# A fitted model's guesses for known or invented materials (not first-principles results)

When Ba7Tb7PtSe7I19 (space group P-6m2) is calculated with ML-r2SCAN+SOC, the energy separation of the spin-split valence bands is 0.02 meV. When Mg3SnF2 (space group Cmcm) is calculated with ML-r2SCAN+SOC, the energy separation of the spin-split valence bands is 0.00 meV. We ran ML-r2SCAN+SOC on Sc2SeS2 (space group R-3m) and found that its energy separation of the spin-split valence bands is 0.00 meV. We ran ML-r2SCAN+SOC on C10H18 (space group P21/c) and found that its energy separation of the spin-split valence bands is 0.00 meV.